Machine-learning estimates, not calculations

{"compound": "diamond-cubic Ge", "system": "first-neighbour pair formed by the Al_Ge substitutional defect and one Cl atom in an interstitial position", "method": "ML-HSE06", "charge-neutral pair binding energy [eV]": 1.53}
{"compound": "c-BN", "system": "C replacing a B atom paired with a F_i interstitial", "method": "estimated HSE06", "fixed-charge binding energy for C_B(+1) + F_i(0) → C_B–F_i(+1) [eV]": 0.57}
{"compound": "wurtzite AlN", "system": "1NN complex of the Hf_Al substitutional defect with substitutional As on the N site", "method": "ML-estimated HSE06", "complex binding energy, As_N(0) + Hf_Al(-1) → As_N–Hf_Al(-1) [eV]": 0.75}
{"compound": "4H-SiC", "space_group": "P63mc", "system": "Al_C-Bi_C pair", "method": "ML-estimated HSE06", "pair binding energy at total charge -2 [eV]": 0.03}